Estimates only: a machine-learned model predicted what each named method would give, and no value below is a calculation or measurement. Some random noise has been added.

[ML-predicted r2SCAN+rVV10] The work of separation (relaxed, with the impurity staying on whichever surface gives the lower energy) for the Sn (100)-on-YB₆ (111) interface carrying 1/4 ML of Cl (remark: this method has passed no lab check, and failed one on pairs that react) is 0.58 J m-2.
Question: For the nearest-neighbour configuration of Ta occupying one Te site and a single Mo vacancy in monolayer MoTe₂ (remark: all defects neutral), what is the binding energy in ML-predicted DFT-HSE06? Answer: 3.1 eV.
The binding energy (positive if they attract) (between neutral defects) obtained with ML-predicted DFT-HSE06 for the chlorine-tungsten pair (Cl<sub>Si</sub>–W<sub>Si</sub>) in Si (silicon) is 2.14 eV.
Checked the ML-predicted DFT-HSE06 pair binding energy (positive means attraction) for neutral defects for the complex formed by a Cl atom occupying an O lattice site and a native O interstitial in α-quartz germania (P3_121, no. 152) and got 2.8 eV.
Property: relaxed interfacial work of separation; system: Al₃Sc (111) deposited over 9.7 B atoms per square nanometre on rock salt-type TaN (001) (remark: not checked against measurements); ML-predicted DFT-r2SCAN value: 2.07 J m-2.
The ML-predicted DFT-HSE06 result for the interstitial detachment energy (cost of moving the added interstitial far from the cluster, all species neutral) of the defect in Ge made by adding an interstitial S atom to a dopant-vacancy complex of composition Be3V is 5.5 eV.
Here the binding energy (positive if they attract) (between neutral defects) for cobalt in an interstitial position next to silicon replacing tin (Co_i–Si_Sn) in rutile SnO2 is given by ML-predicted DFT-HSE06 as about 0.9 eV.
The table lists the ML-predicted DFT-HSE06 pair binding energy (positive if bound) for neutral defects for Sb on O's site next to Zn on Be's site in wurtzite BeO (P63mc) as -0.3 eV.
Method: ML-predicted DFT-r2SCAN; property: segregation energy (minimum dopant energy over interface sites minus its energy within the semiconductor); structure: an interstitial H atom at the boundary between Ge (110) and a film of TaSi₂ (remark: an idealized interface); value: about -1.1 eV.
If ML-predicted DFT-HSE06 is used for interstitial F next to interstitial H in zinc-blende GaAs (F-43m), the resulting binding energy (positive if they attract) (between neutral defects) is 1.9 eV.
For the Nb (110)/Ta-ended Ta₂B (001) interface after the addition of Al at 0.89 monolayer coverage (remark: not checked against measurements), the ML-predicted DFT-r2SCAN relaxed work of separation (impurity left on the energetically preferred surface) is 3.81 J m-2.
